{"compound": "RuIrZn", "space_group": "#107", "method": "ML-r2SCAN meta-GGA", "bulk modulus [GPa]": 250}
{"compound": "SiScON glass (22 at.% Si, 14.6 at.% Sc, 58.3 at.% O and 5.1 at.% N)", "method": "ML-r2SCAN meta-GGA", "remark": "a learned potential made the glass", "formation energy [eV per atom]": -3.03}